Learned estimates of DFT results for real and hypothetical materials:

ML-HSE06 predicts that BaCuFe<sub>15</sub>Ni<sub>2</sub>Si in R3m, No. 160 has a predicted bandgap energy of 0.00 eV. ML-r2SCAN predicts that Zr and Hf on each other's sites in Hf2ZrPd in P4/mmm (charge: 0) has an energy cost of swapping two nearby atoms of 0.07 eV. ML-r2SCAN+rVV10 with HSE06 band edges predicts that Cmc21 Ca3Ti2O7(100) on R-3c LaAlO3(10-14) has a VBM of Ca<sub>3</sub>Ti<sub>2</sub>O<sub>7</sub> relative to LaAlO<sub>3</sub> of 0.25 eV. ML-r2SCAN+rVV10 predicts that amorphous Al-Sr-O (cation ratio Al:Sr = 69:31) (remark: a learned potential made the glass) has a density of 3.49 g/cm3.